Estimates for ideal, clean interfaces

compound; functional; work of separation per unit area [J/m²]
V3Sb(111) (Pm-3n)/Na(110) (Im-3m); ML-r2SCAN+rVV10; 1.16